Surrogate-model predictions

## MnPt(001) [P4/mmm]/CoSi(100) [P2_13] interface
ML-r²SCAN+rVV10 results
separation work: 3.68 J/m²

## interface between Sr(001) and TiO2-terminated cubic perovskite-type BaTiO3(001)
ML-r²SCAN+rVV10 results
remark: this method failed a lab check: a work of adhesion's change between two substrates
ideal work of separation (W_sep): 2.19 J/m²

## Cu(100) [Fm-3m]/TiS2(0001) [P-3m1] interface
ML-r²SCAN+rVV10 results
remark: this method failed a lab check: work of separation
separation work: 1.59 J/m²

## TaO2(101) [P4_2/mnm]/YCo5(10-10) [P6/mmm] interface
ML-r²SCAN+rVV10 results
separation work: 2.7 J/m²

## Pm-3n Mo3Ge(100) on Pm-3m CsHgF3(100)
ML-r²SCAN+rVV10 results
remark: this method failed a lab check: work of separation
separation work: 3.17 J/m²

## Ta2Ni(101) [I4/mcm]/LaCuOS(101) [P4/nmm] interface
ML-r²SCAN+rVV10 results
remark: this method failed a lab check: work of separation
separation work: 2.62 J/m²

## NiSb2(101) [Pnnm]/Sr3Ti2O7(001) [I4/mmm] interface
ML-r²SCAN+rVV10 results
remark: this method failed a lab check: work of separation
separation work: 0.53 J/m²

## interface between Cu3Au(111) and C(110) (diamond type)
ML-r²SCAN+rVV10 results
remark: this method failed its lab check
ideal work of separation (W_sep): 2.67 J/m²

## Pm-3m LaSn3(100) on P63/mmc Os(0001)
ML-r²SCAN+rVV10 results
separation work: 3.15 J/m²

## HfSi(210) [Pnma]/YIr2(100) [Fd-3m] interface
ML-r²SCAN+rVV10 results
separation work: 4.17 J/m²

## V6Si5(110) [Ibam]/V(111) [Im-3m] interface
ML-r²SCAN+rVV10 results
separation work: 5.2 J/m²

## FeRh(110) [Pm-3m]/Cu3VS4(110) [P-43m] interface
ML-r²SCAN+rVV10 results
remark: this method failed a lab check: work of separation
separation work: 1.66 J/m²